Surrogate-model predictions

Crystal & Space group & System & Method & Remark & Result \\
\hline
diamond-cubic Ge & Fd-3m & interstitial O next to interstitial O & ML-estimated HSE06 & - & binding energy of the complex (positive means attraction) for neutral pair from neutral constituents 0.6 eV \\
cubic ceria & - & complex of Lu replacing Ce and Se replacing O & ML-estimated HSE06 & - & binding energy of the complex (positive means attraction) for (Lu$_\text{Ce}$–Se$_\text{O}$)$^{•}$ formed from Lu$_\text{Ce}$′ + Se$_\text{O}^{••}$ 0.91 eV \\
Al2O3 & C2/m & P migration by the vacancy mechanism, θ-phase, on O's site, paired with a vacancy of O, charge +3 & estimated r²SCAN & - & migration barrier 2.85 eV \\
α-gallium nitride & - & complex of a Cu interstitial and a Ga interstitial & estimated HSE06 & - & binding energy of the complex (positive means attraction) for (Cu$_\text{i}$–Ga$_\text{i}$)$^{×}$ formed from Cu$_\text{i}$′ + Ga$_\text{i}^{•}$ 1.66 eV \\
cubic Y2O3 & Ia-3 & B on Y's site next to Si on O's site & surrogate HSE06 & - & binding energy of the complex (positive means attraction) for neutral pair from neutral constituents 2.48 eV \\
4H-silicon carbide & - & complex of a Cl interstitial and a Cl interstitial & estimated HSE06 & - & binding energy of the complex (positive means attraction) for Fermi level in the middle of the gap 0.39 eV \\
gallium antimonide-I & - & complex of Ge replacing Ga and a Ga vacancy & ML-predicted HSE06 & shallow levels aren't counted & charge-state transition level (-1/-2) referenced to the VBM 0.21 eV \\
beta-gallium oxide & - & complex of N replacing O and a C interstitial & ML-estimated HSE06 & shallow levels aren't counted & charge-state transition level (0/-1) referenced to the VBM 3.95 eV \\